ML-DD-RSH-CAM predicts that Sc on Hf's site in SrHfS3 (space group Pnma) (remark: further charges may be stable) has a (+/0) level relative to the valence band maximum of 0.3 eV.
ML-DD-RSH-CAM gives a chromium-on-gallium substitution (Cr$_{\mathrm{Ga}}$) in Ba$_{2}$LaGaTe$_{5}$ (space group P$\bar{1}$, No. 2) (remark: further charges may be stable) a (+/0) level relative to the valence band maximum of 0.0 eV.
ML-DD-RSH-CAM gives interstitial Cd in La3FeO6 (space group R-3) (remark: further charges may be stable) a (+/0) level relative to the valence band maximum of 3.6 eV.
ML-r²SCAN with HSE06 band edges predicts that an antimony-on-tin substitution (Sb$_{\mathrm{Sn}}$) in zirconium nickel tin (space group F$\bar{4}$3m, No. 216) (remark: further charges may be stable) has a (+/0) level relative to the valence band maximum of 0.5 eV.
ML-DD-RSH-CAM gives a nitrogen-on-phosphorus substitution (N$_{\mathrm{P}}$) in alpha-cadmium diphosphide (remark: further charges may be stable) a (+/0) level relative to the valence band maximum of 0.1 eV.
ML-DD-RSH-CAM gives a tin-on-uranium substitution (Sn$_{\mathrm{U}}$) in Na$_{2}$UGeTe$_{4}$ (space group P2/m, No. 10) (remark: further charges may be stable) a (+/0) level relative to the valence band maximum of 0.4 eV.
ML-r²SCAN with HSE06 band edges predicts that a vacancy on the oxygen sublattice (V$_{\mathrm{O}}$) in LiCu$_{3}$Zr$_{2}$O$_{6}$ (space group P6$_{3}$/mcm, No. 193) (remark: further charges may be stable) has a (+/0) level relative to the valence band maximum of 1.2 eV.
ML-DD-RSH-CAM gives O vacancy in C18H32ThN6O8 (space group C2) (remark: further charges may be stable) a (+/0) level relative to the valence band maximum of 3.9 eV.